About these data: all values are estimated by a machine-learned model of the named method and are neither calculated nor measured. Some random noise has been added.

In the case of the Sb_Ga–Fe_i complex in wurtzite GaN, the E_bind (positive means attraction) for neutral defects from ML-estimated HSE06 is about 0.1 eV.
ML-estimated r²SCAN | an extra H atom between lattice sites at the boundary between SiGe(110) and a film of TiSi2 (remark: an idealized interface) | interfacial segregation energy (energy at the preferred interface site, taking the semiconductor interior as zero) | -1.44 eV
For the relaxed work of separation of the Pd(001)/tugarinovite-type MoO2(-101) interface after the addition of S at a coverage of 0.60 ML (remark: not checked against measurements), ML-estimated r²SCAN yields about 0.0 J/m^2.
For Zn_i–Fe_Si in zinc blende Si0.5Ge0.5 (alloy in an ordered configuration), the complex binding energy for neutral defects (isolated defects minus complex) at the ML-estimated HSE06 level of theory is 1.8 eV.
Our ML-estimated r²SCAN estimate of the interface segregation energy for YGe on Si(001) with one N atom in an interstitial position at the interface (remark: an idealized interface) is -2.5 eV.
At the ML-estimated HSE06 level, the binding energy E_b (neutral pair from neutral constituents, positive means attraction) for a pair made of platinum at an interstitial site and cobalt substituting for gallium (Pt_i–Co_Ga) in beta-gallium(III) oxide is 0.6 eV.
Using ML-estimated r2SCAN+rVV10, we find that the work of separation (relaxed, with the impurity staying on whichever surface gives the lower energy) for Ag(111) bonded to X1 oxyorthosilicate-type La2SiO5(-101) with S at 0.60 monolayer coverage in between (remark: this method failed a lab check: a work of adhesion's change between two substrates) is 0.7 J/m^2.
Within the ML-estimated r²SCAN approximation, the solute segregation energy (energy with the dopant at its preferred interface site less that with it in the semiconductor) for the Na_i defect at the interface of Pt3Si on SiGe(001) (remark: an idealized interface) takes the value -1.2 eV.
The ML-estimated HSE06 functional places the binding energy Eb for neutral pair from neutral constituents (positive if bound) for vanadium at an interstitial site adjacent to a H dopant on an O site in cassiterite (SnO₂) at 1.0 eV.
